hexagonal TiMoB4 in P6/mmm was studied in ML-r2SCAN, where its plasmonic FOM (−Re ε/Im ε) at 633 nm equals 0.64.
Within ML-r2SCAN, trigonal In2N in P3m1 is found to have a plasmonic FOM (−Re ε/Im ε) at 633 nm of 0.11.
Within ML-r2SCAN, orthorhombic CrSiPdPt9 in Amm2 is found to have a plasmonic FOM (−Re ε/Im ε) at 633 nm of 0.51.
Within ML-r2SCAN+rVV10, monoclinic Y5ZrSb6 in C2/m is found to have a plasmonic FOM (−Re ε/Im ε) at 633 nm of 0.01.
trigonal PdAuSb2 in P-3m1 was studied in ML-r2SCAN, where its plasmonic FOM (−Re ε/Im ε) at 633 nm equals 0.86.
Within ML-r2SCAN, triclinic Ti3V3Cr9Ni8Pd in P-1 is found to have a plasmonic FOM (−Re ε/Im ε) at 633 nm of 0.01.
orthorhombic NdNp3Se6 in Cmcm was studied in ML-r2SCAN+rVV10, where its plasmonic FOM (−Re ε/Im ε) at 633 nm equals 0.00.
Within ML-r2SCAN, orthorhombic MgCoGa in I212121 is found to have a plasmonic FOM (−Re ε/Im ε) at 633 nm of 0.17.